1. ScVO4 (space group I41/a), (001) surface: ML-r2SCAN+rVV10 ionization energy 8.10 eV
2. MgBeTe2 (space group Pmn21), (100) surface: ML-r2SCAN ionization energy 5.79 eV
3. CaSr2N2 (space group P-3m1), (10-11) surface: ML-r2SCAN+rVV10 ionization energy 2.05 eV
4. FrK₂Ga₉ (1 1 6) (space group I4̄m2, No. 119): ML-r2SCAN+rVV10 ionization energy 3.28 eV
5. Sc₄ZnO₈ (0 0 1) (space group P1̄, No. 2): ML-r2SCAN ionization energy 6.20 eV
6. LiLaMoO5 (space group P4/nmm), (001) surface: ML-r2SCAN ionization energy 6.95 eV
7. CaNb₂O₆ (2 1 1) (space group I4/mmm, No. 139): ML-r2SCAN ionization energy 6.90 eV
8. Ag₂Ge₂Sm₂Te₅S (1 1 3̄) (space group Pc, No. 7): ML-r2SCAN (remark: 4f levels left out) ionization energy 5.03 eV
9. MoW₇O₂₄ (0 0 1) (space group P2₁/c, No. 14): ML-r2SCAN+U+rVV10 ionization energy 8.17 eV
10. CaRe₂O₈ (101̄3) (space group P3̄m1, No. 164): ML-r2SCAN+rVV10 ionization energy 8.70 eV
11. CuZnGe₂O₆ (1 1 0) (space group P2₁/c, No. 14): ML-r2SCAN ionization energy 7.05 eV
12. Li₂Na₂GeTe₄ (0 1 0) (space group Ibam, No. 72): ML-r2SCAN ionization energy 5.09 eV